ML-r2SCAN+rVV10 with HSE06 band edges predicts that single-layer PdSe2 supported on Pd(100) (remark: this method failed a lab check) has a φBn of 0.98 eV. ML-r2SCAN+rVV10 with HSE06 band edges predicts that single-layer BiOBr supported on VTe2 (remark: this method failed a lab check) has a φBn of -0.01 eV. ML-r2SCAN+rVV10 with HSE06 band edges predicts that single-layer GaS supported on Ru(10-10) (remark: this method failed a lab check) has a φBn of 0.90 eV. ML-r2SCAN+rVV10 with HSE06 band edges predicts that single-layer antimonene supported on HfSiS (remark: this method failed a lab check) has a φBn of 1.22 eV. ML-r2SCAN+rVV10 with HSE06 band edges predicts that single-layer MoTe2 supported on NiTe2 (remark: this method failed a lab check) has a φBn of 0.74 eV. ML-r2SCAN+rVV10 with HSE06 band edges gives single-layer InSe supported on AuAl2(111) (remark: this method failed a lab check) a φBn of 0.19 eV. ML-r2SCAN+rVV10 with HSE06 band edges predicts that single-layer MoSe2 supported on W(100) (remark: this method failed a lab check) has a φBn of 0.77 eV. ML-r2SCAN+rVV10 with HSE06 band edges predicts that single-layer SnS2 supported on Re(10-10) (remark: this method failed a lab check) has a φBn of 0.87 eV. ML-r2SCAN+rVV10 with HSE06 band edges predicts that single-layer GeSe supported on Pt(111) (remark: this method failed a lab check) has a φBn of 1.04 eV. ML-r2SCAN+rVV10 with HSE06 band edges predicts that single-layer SnS supported on Ti(11-20) (remark: this method failed a lab check) has a φBn of 0.88 eV. ML-r2SCAN+rVV10 with HSE06 band edges predicts that monolayer GaSe on Pd(111) (remark: this method failed a lab check) has a φBn of 1.23 eV. ML-r2SCAN+rVV10 with HSE06 band edges predicts that monolayer Sb2Te3 on Zr(0001) (remark: this method failed a lab check) has a φBn of -0.14 eV. ML-r2SCAN+rVV10 with HSE06 band edges predicts that single-layer SnSe supported on Hf(0001) (remark: this method failed a lab check) has a φBn of 0.86 eV. ML-r2SCAN+rVV10 with HSE06 band edges predicts that single-layer GaTe supported on TiS2 (remark: this method failed a lab check) has a φBn of 1.81 eV. ML-r2SCAN+rVV10 with HSE06 band edges gives monolayer WSi2N4 on Ta(110) (remark: this method failed a lab check) a φBn of 1.29 eV. ML-r2SCAN+rVV10 with HSE06 band edges gives single-layer SnSe2 supported on In(001) (remark: this method failed a lab check) a φBn of 0.05 eV. ML-r2SCAN+rVV10 with HSE06 band edges gives single-layer MoSSe (S side down) supported on VS2 (remark: this method failed a lab check) a φBn of 1.11 eV. ML-r2SCAN+rVV10 with HSE06 band edges gives single-layer MoSSe (S side down) supported on Ti3C2Cl2 (remark: this method failed a lab check) a φBn of 0.31 eV. ML-r2SCAN+rVV10 with HSE06 band edges gives single-layer PtSe2 supported on CoSi2(111) (remark: this method failed a lab check) a φBn of 0.89 eV. ML-r2SCAN+rVV10 with HSE06 band edges gives single-layer SnO supported on VN(100) (remark: this method failed a lab check) a φBn of 1.45 eV. ML-r2SCAN+rVV10 with HSE06 band edges predicts that single-layer α-In2Se3 (octahedral In down) supported on TiN(100) (remark: this method failed a lab check) has a φBn of -0.55 eV. ML-r2SCAN+rVV10 with HSE06 band edges gives single-layer SnSe supported on Pt(111) (remark: this method failed a lab check) a φBn of 0.87 eV. ML-r2SCAN+rVV10 with HSE06 band edges predicts that single-layer WSSe (Se side down) supported on TiTe2 (remark: this method failed a lab check) has a φBn of 1.63 eV. ML-r2SCAN+rVV10 with HSE06 band edges predicts that monolayer WSi2N4 on Td-WTe2 (remark: this method failed a lab check) has a φBn of 1.58 eV. ML-r2SCAN+rVV10 with HSE06 band edges predicts that single-layer MoSSe (S side down) supported on Tl(10-10) (remark: this method failed a lab check) has a φBn of 0.18 eV. ML-r2SCAN+rVV10 with HSE06 band edges predicts that single-layer HfSe2 supported on VTe2 (remark: this method failed a lab check) has a φBn of 0.27 eV. ML-r2SCAN+rVV10 with HSE06 band edges gives single-layer SnSe2 supported on Ru(11-20) (remark: this method failed a lab check) a φBn of 0.32 eV. ML-r2SCAN+rVV10 with HSE06 band edges gives single-layer WSSe (Se side down) supported on RhTe2 (remark: this method failed a lab check) a φBn of 1.48 eV. ML-r2SCAN+rVV10 with HSE06 band edges predicts that monolayer Sb2Te3 on ZrSiTe (remark: this method failed a lab check) has a φBn of 0.39 eV. ML-r2SCAN+rVV10 with HSE06 band edges predicts that single-layer ZrSe2 supported on Sb(01-12) (remark: this method failed a lab check) has a φBn of 0.23 eV. ML-r2SCAN+rVV10 with HSE06 band edges gives single-layer BiOI supported on Pt(100) (remark: this method failed a lab check) a φBn of -0.25 eV. ML-r2SCAN+rVV10 with HSE06 band edges predicts that single-layer h-BN supported on AuAl2(111) (remark: this method failed a lab check) has a φBn of 2.41 eV.